compound	space group	case	theory	remark	result
amorphous silicon-antimony-tellurium (10 at.% Si, 21 at.% Sb and 69 at.% Te)	-	-	an ML model of a learned potential	-	density 5.50 g/cm³
monolayer GeSe on Co(0001)	-	-	ML-r2SCAN+rVV10	-	unrelaxed work of separation 2.50 J/m²
face-centered cubic Au(111) deposited on scheelite-type CaZnF$_{4}$(001)	-	-	ML-r2SCAN+rVV10	this method failed a lab check	work of separation 0.43 J/m²
monoclinic Na$_{8}$Sb$_{2}$S	#12	-	ML-r2SCAN+rVV10	-	hole mass 0.75 m_e
orthorhombic SrCaO$_{2}$	#33	Ca$_\text{Sr}$, growth conditions giving the lowest defect formation energy	ML-r2SCAN with HSE06 band edges	further charges may be stable	formation energy with Fermi level in mid gap 0.03 eV
cubic potassium chloride	#225	-	ML-r2SCAN	-	electronic permittivity by r2SCAN 2.23
LaB$_{6}$/Ga$_{2}$AsSb(001)	-	-	ML-r2SCAN with HSE06 band edges	this method failed a lab check	electron barrier 0.05 eV
monoclinic In$_{2}$Co$_{2}$GeO$_{8}$	#12	-	ML-r2SCAN	-	formation energy -1.57 eV/atom
orthorhombic Ru$_{2}$In$_{2}$PaEr	#62	(101) slab	ML-r2SCAN	-	surface energy 1.22 J/m2
cubic DyLiRb$_{2}$Br$_{6}$	#225	-	ML-r2SCAN+rVV10	-	hole mass 1.41 m_e
rhombohedral WLa$_{6}$O$_{12}$	#148	-	ML-r2SCAN	-	hole mass 5.8 m_e
monoclinic Pt$_{3}$PdSn$_{4}$CoIn	#12	-	ML-r2SCAN+rVV10	-	plasma frequency 4.17 eV
hexagonal Ti$_{2}$TeGa$_{3}$	#194	-	ML-r2SCAN	-	plasma frequency 2.61 eV
ScIr$_{2}$/CdTe(110)	-	-	ML-r2SCAN with HSE06 band edges	this method failed a lab check	electron barrier -0.05 eV
orthorhombic NbTaNaKO$_{6}$	#38	-	ML-evGW0	-	predicted band gap 3.89 eV
a-SiO$_{2}$/a-HfO$_{2}$ heterostructure with a ternary oxide interlayer of 75 cation% Dy and 25 cation% Lu	-	-	ML-r2SCAN	a learned potential made the glass; this method failed a lab check; the HfO2 is largely crystalline	threshold shift -0.346 V
Ni12FeO26	R-3	-	ML-r2SCAN	-	predicted band gap 0.57 eV
orthorhombic Pt$_{6}$TaMg$_{5}$	#65	platinum diffusion via vacancies, path: the easiest	ML-r2SCAN on a learned potential's paths	-	migration barrier 2.05 eV
ScAg/InAs(001)	-	-	ML-r2SCAN	-	interface energy -0.95 J/m²
face-centered cubic rhodium	-	dilute solid solution of ruthenium	ML-r2SCAN	-	heat of solution from its element 0.11 eV
KHgSn	C2/m	-	ML-r2SCAN+rVV10	-	plasma frequency 3.09 eV
tetragonal Rh$_{4}$YCa$_{2}$As$_{3}$	#115	(112) slab	ML-r2SCAN	-	surface energy 1.04 J/m2
monoclinic tricalcium magnesium disilicate	#14	(11$\bar{1}$) slab	ML-r2SCAN	-	surface energy 1.16 J/m2
Cu5Ge	R32	-	ML-r2SCAN	-	bulk modulus 152 GPa
Ba dissolved in Al at 700 K	-	-	ML-r2SCAN	-	free energy of segregation to grain boundaries -2.22 eV
Y$_{0.5}$Bi$_{0.5}$Sc$_{0.5}$In$_{0.5}$O$_{3}$/KTaO$_{3}$ heterostructure, (001) orientation, at the in-plane lattice constant of BaTiO$_{3}$	-	-	an ML model of a dielectric-dependent hybrid with spin–orbit coupling	this method failed a lab check	hole barrier from the first layer into the second 0.94 eV
cubic chromium	#229	dilute solid solution of silicon	ML-r2SCAN	-	heat of solution from its element -0.51 eV
Lu5Si3 on 3C-SiC(001)	-	-	ML-r2SCAN with HSE06 band edges	this method failed a lab check	electron barrier 0.34 eV
rhombohedral AuK$_{2}$I	#166	-	ML-r2SCAN+rVV10	-	formation energy -0.92 eV/atom
monoclinic CoBIr$_{2}$W$_{3}$O$_{14}$	#4	-	ML-r2SCAN, quasi-harmonic to first order	-	mean linear thermal expansion at 300 K by r2SCAN 4.2 10⁻⁶/K
Al$_{0.8}$Tb$_{0.2}$O$_{0.91}$N$_{0.39}$ deposited on GaN	-	-	ML-r2SCAN with hybrid band edges	a learned potential made the glass; this method failed a lab check; 4f levels left out	electron barrier 1.73 eV
tetragonal HgZn$_{3}$Se$_{4}$	#121	v$_\text{Zn}$	ML-r2SCAN+rVV10 with HSE06 band edges	further charges may be stable	transition level above valence band (0/-1) 0.44 eV